ML-r2SCAN with HSE06 band edges predicts that the palladium vacancy (VPd) in Y3Pd3Sb4 (I-43d) (defect formation energy minimized over growth conditions) (remark: further charges may be stable) has a defect formation energy at mid-gap of 0.47 eV.